These calculated values have been blurred a little, so none is exact.

For vacancy-assisted diffusion of substitutional cobalt on copper sites in fcc copper, we find the approximate r²SCAN energy barrier for three-dimensional migration to be 1.3 eV.
For vacancy-assisted diffusion of substitutional carbon on nitrogen sites in β-silicon nitride (net charge 0) (remark: In r2SCAN a form with the empty site further from the guest, or the host further rearranged, lies up to 0.4 eV below the lowest compact form; The program warned of excitonic_instability at the lowest form or on the highest hop, so an electronic state may not be the lowest; At the highest saddle the closed shell isn't the lowest electronic state), approximate r²SCAN gives the migration barrier at least along [0 0 1] as 5.06 eV.
For vacancy-assisted diffusion of substitutional fluorine on oxygen sites in rutile stannic oxide (singly positive) (remark: The lowest form has the vacancy as far from the guest as the definition allows, so they may repel, and be kept together only by the definition; In r2SCAN, at the highest saddle, a mostly filled level lies 0.13 eV above the host's conduction edge, so with that method's gap the defect may not hold this charge there), approximate r²SCAN gives the energy barrier for three-dimensional migration as 2.2 eV.
The approximate HSE06 result for the energy barrier for three-dimensional migration of vacancy-assisted diffusion of substitutional nitrogen on arsenic sites in zinc-blende gallium(III) arsenide (singly positive) is about 3.0 eV.
Approximate r²SCAN predicts the migration energy barrier Em parallel to the (0 0 1) plane for B migration by the interstitial mechanism in SiC (P63mc, 4H, charge +3) to be about 1.32 eV.
When Ca migration by the interstitial mechanism in C (Fd-3m, diamond-cubic, charge +2, unpaired electrons: 2) (remark: In r2SCAN a form with the displaced host atom further from the guest, or the host further rearranged, lies up to 0.6 eV below the lowest compact form; If the spin changes on the way, to 0 unpaired electrons, the barrier in r2SCAN could be as low as 2.29 eV, or lower if opposite spins part; If the spin changes on the way, to 0 unpaired electrons, the barrier in HSE06 could be as low as 2.50 eV, or lower if opposite spins part) is treated with approximate HSE06, the energy barrier for three-dimensional migration is about 3.19 eV.
This section concerns hafnium hopping between interstitial positions in fluorite-type calcium fluoride (doubly positive, unpaired electrons: 2), whose energy barrier for three-dimensional migration in approximate HSE06 is 2.3 eV.
For cobalt hopping between interstitial positions in tetragonal STO (triply positive, unpaired electrons: 2) (remark: If the spin changes on the way, to 4 unpaired electrons, the barrier in HSE06 could be as low as 1.76 eV), the energy barrier for three-dimensional migration expected from approximate HSE06 is 1.86 eV.
Based on approximate HSE06, the migration energy barrier Em parallel to the (1 0 0) plane for lithium hopping between interstitial positions in monoclinic zirconium dioxide (singly positive) is estimated at about 1.15 eV.
For carbon hopping between interstitial positions in cuprite copper(I) oxide (net charge 0) (remark: In r2SCAN the search met a form with two or more host atoms on other elements' sites, 1.3 eV under the path's top), the approximate r²SCAN energy barrier for three-dimensional migration is 1.31 eV.
